Surrogate-model predictions

Task: estimate the ML-predicted r2SCAN+rVV10 result for P-3m1 Ta2C(0001) on P6/mmm TiB2(0001).
Answer: work of separation 7.89 J/m²

Task: estimate the ML-predicted r2SCAN+rVV10 result for P4/mmm CoPt(001) on a Pnma BiF3(010) substrate (remark: this method failed a lab check: work of separation).
Answer: work of separation 0.95 J/m²

Task: estimate the ML-predicted r2SCAN+rVV10 result for Pnma Pt3Ge2(001) on Fm-3m Pd(111).
Answer: work of separation 2.82 J/m²

Task: estimate the ML-predicted r2SCAN+rVV10 result for I4/mcm Ta2Ni(110) on a Fm-3m Ag(110) substrate.
Answer: work of separation 3.45 J/m²

Q: What does ML-predicted r2SCAN+rVV10 give for Fm-3m TbAs(100) on P-3m1 CaMg2Bi2(0001) (remark: this method failed a lab check: work of separation)?
A: The work of separation is 0.9 J/m².

Q: What does ML-predicted r2SCAN+rVV10 give for P-3m1 Zr5Te6(10-10) on I41/amd TbPO4(100) (remark: this method failed a lab check: work of separation)?
A: The work of separation is 0.67 J/m².

Q: What does ML-predicted r2SCAN+rVV10 give for P6_3/mmc Pt2B(0001) on a R-3 CaPtF6(11-20) substrate (remark: this method failed a lab check: work of separation)?
A: The work of separation is 0.92 J/m².

Task: estimate the ML-predicted r2SCAN+rVV10 result for I4/mmm Na3PaF8(110) on an Ama2 Sr2GeSe4(100) substrate.
Answer: work of separation 0.9 J/m²